{"compound": "AlP0.25Sb0.75/InP on InP(110)", "method": "ML-HSE06 + SOC", "remark": "this method failed a lab check", "valence-band edge of the first layer above that of the second layer [eV]": 0.66}
{"compound": "Hf₂Ni/InGaAs₂(001)", "method": "ML-r²SCAN", "interfacial energy γ [J m-2]": -0.14}